Learned estimates of DFT results for possibly hypothetical materials (not calculations)

Calculations on Pb (111) on C-terminated MoC (0001) with ML-r2SCAN+rVV10 (remark: this method failed a lab check) yield a work of separation of 2.30 J/m².
With ML-r2SCAN+D3, we obtain for amorphous germanium-silicon-selenium (47 at.% Ge, 14 at.% Si and 39 at.% Se) (remark: a learned potential made the glass) a formation energy of -0.08 eV/atom.